A fitted model's guesses for materials that may not exist:

According to ML-r2SCAN+rVV10 with HSE06 band edges, the GaAs (110) (F-43m)/TaON (111) (P2_1/c) heterojunction, lattice match 2 has a valence band lineup (GaAs measured from TaON) of 2.22 eV.
According to ML-HSE06 on a learned potential's paths, O migration by the vacancy mechanism in C10H11N3O3 (Cc) (charge: -2, path: the easiest) has an activation energy for migration of 1.03 eV.